Surrogate-model predictions

La2O3, Cu_La–V_La complex carrying total charge -5, hexagonal
functional: estimated r2SCAN
migration enthalpy: 1.29 eV

wurtzite ZnO, Ti interstitial in charge state +2
functional: estimated HSE06
diffusion barrier: 1.15 eV